Surrogate-model predictions

{"formula": "cuprite Cu2O", "case": "Hf on the Cu site paired with a Mg_Cu substitution", "xc": "ML-predicted HSE06", "binding energy of the complex formed via Hf_Cu(+1) + Mg_Cu(+1) → Hf_Cu–Mg_Cu(+2) [eV]": -0.21}
{"formula": "cubic Sc2O3", "case": "pair made of a Sc vacancy and a vanadium interstitial", "xc": "estimated HSE", "binding energy (positive if they attract) (v_Sc(-3) + vanadium_i(+1) → v_Sc–vanadium_i(-2)) [eV]": 2.38}